Surrogate-model predictions

rutile TiO₂, Cᵢ-Al_Ti
functional: surrogate hybrid DFT (HSE06)
binding energy (positive if they attract) (between neutral defects): 2.81 eV

β-Si₃N₄, Zr_Si-C_Si
functional: ML-predicted hybrid DFT (HSE06)
binding energy (positive if they attract) (C_Si(-1) + Zr_Si(0) → C_Si–Zr_Si(-1)): 1.49 eV